Surrogate-model predictions

crystal	method	remark	result
R-3c GaF3(10-14) on P-43m Cu3TaTe4(110)	ML-r2SCAN+rVV10	-	interface separation energy 0.67 J/m²
LaMg(100)/ScVO4(101) stack	ML-r2SCAN+rVV10	this method failed a lab check: work of separation	interface separation energy 2.48 J/m²
Nb3Sn(100)/hexagonal YSi2(10-11) stack	ML-r2SCAN+rVV10	-	interface separation energy 3.07 J/m²
ZrS(001)/ScB12(100) stack	ML-r2SCAN+rVV10	-	interface separation energy 2.03 J/m²
PtTe(0001)/Sr2PdO3(001) stack	ML-r2SCAN+rVV10	this method failed a lab check: work of separation	interface separation energy 0.57 J/m²
F-43m InP(110) on Pmc21 ScAlN2(110) [wurtzite (10-10)]	ML-r2SCAN+rVV10	-	interface separation energy 1.18 J/m²
TaTe4(100)/ThNiSn(110) stack	ML-r2SCAN+rVV10	this method failed a lab check: work of separation	interface separation energy 1.25 J/m²
HgPo(100)/PbTe(100) stack	ML-r2SCAN+rVV10	this method failed a lab check: work of separation	interface separation energy 0.82 J/m²
Cu(111)/Sm2O2S(01-11) stack	ML-r2SCAN+rVV10	this method failed a lab check: work of separation	interface separation energy 0.98 J/m²
Fm-3m TaN(100) on P21/m ZrS3(001)	ML-r2SCAN+rVV10	this method failed a lab check: work of separation	interface separation energy 1.41 J/m²
P4/mbm V3B2(100) on Pnma MoGe2(001)	ML-r2SCAN+rVV10	-	interface separation energy 4.58 J/m²
BP(110)/MgCl2(0001) stack	ML-r2SCAN+rVV10	-	interface separation energy 0.22 J/m²
ScTaO4(010)/Na2PtO2(011) stack	ML-r2SCAN+rVV10	-	interface separation energy 1.15 J/m²
PtIn2(111)/CaMg2As2(10-11) stack	ML-r2SCAN+rVV10	this method failed a lab check: work of separation	interface separation energy 1.06 J/m²
ThTe(111)/Fe3Si(100) stack	ML-r2SCAN+rVV10	-	interface separation energy 2.76 J/m²
NdPO4(001)/LuVO4(100) stack	ML-r2SCAN+rVV10	-	interface separation energy 1.22 J/m²
I4/mcm Ta2Ni(101) on Pm-3m FeCo(110)	ML-r2SCAN+rVV10	-	interface separation energy 5.02 J/m²
Pd2Si(11-21)/Dy(10-10) stack	ML-r2SCAN+rVV10	-	interface separation energy 3.15 J/m²
PdSe2(001)/KAuO2(010) stack	ML-r2SCAN+rVV10	-	interface separation energy 0.34 J/m²
Ta(110) in contact with SnO(001)	ML-r2SCAN+rVV10	this method failed a lab check: a work of adhesion's change between two substrates	work of interfacial separation per unit area 1.62 J/m²
Mg(0001)/Sn(110) stack	ML-r2SCAN+rVV10	-	interface separation energy 1.31 J/m²
R-3m NaInSe2(01-12) on R-3m RbNdO2(10-14)	ML-r2SCAN+rVV10	-	interface separation energy 0.54 J/m²
Pm-3m BaNbO3(100) on Pm-3m SrTl(111)	ML-r2SCAN+rVV10	-	interface separation energy 1.64 J/m²
P63/mmc PdTe(10-10) on Imm2 Cu2GeTe3(010)	ML-r2SCAN+rVV10	-	interface separation energy 0.91 J/m²
Bi(0001) in contact with SrO-terminated SrTiO3(001)	ML-r2SCAN+rVV10	this method failed a lab check: a work of adhesion's change between two substrates	work of interfacial separation per unit area 0.37 J/m²
Sn(100) in contact with corundum-structured In2O3(11−20)	ML-r2SCAN+rVV10	this method failed a lab check: a work of adhesion's change between two substrates	work of interfacial separation per unit area 0.92 J/m²
Pd(111) in contact with InTaO4(010)	ML-r2SCAN+rVV10	this method failed a lab check: a work of adhesion's change between two substrates	work of interfacial separation per unit area 1.42 J/m²
NiAs(10-11)/K2PtCl6(111) stack	ML-r2SCAN+rVV10	this method failed a lab check: work of separation	interface separation energy 0.9 J/m²
Pt2Te3(0001)/Co2FeSi(110) stack	ML-r2SCAN+rVV10	-	interface separation energy 1.32 J/m²
Zr5Al3C(10-10)/Ac(100) stack	ML-r2SCAN+rVV10	-	interface separation energy 2.12 J/m²
ZrIr3(111)/ZrW2(111) stack	ML-r2SCAN+rVV10	-	interface separation energy 5.83 J/m²
I41/amd Sn(110) on R-3c Ni3C(11-23)	ML-r2SCAN+rVV10	-	interface separation energy 2.8 J/m²